Compound & Symmetry & Functional & ρλ along the worst axis [×10⁻¹⁶ Ω m²] \\
\hline
orthorhombic intermetallic NbZrAl2 & Pmma & ML-DFT-r2SCAN & 19 \\
tetragonal Mn6Ni16P7 (manganese nickel phosphide) & I4/mmm & ML-DFT-r2SCAN & 48 \\
hexagonal intermetallic ThCo3Ni2 & P6/mmm & ML-DFT-r2SCAN & 15 \\
La3Ni2IrSn3 & P-62m & ML-DFT-r2SCAN & 43 \\
tetragonal intermetallic Y3MgRh2 & P4/mmm & ML-DFT-r2SCAN & 18 \\
tetragonal intermetallic Y2ZnGa3 & I4/mmm & ML-DFT-r2SCAN & 23 \\
monoclinic ThMn3AlB (thorium manganese aluminum boride) & P2/c & ML-DFT-r2SCAN & 42 \\
Si2GeMo6Rh15 & C2/m & ML-DFT-r2SCAN & 27 \\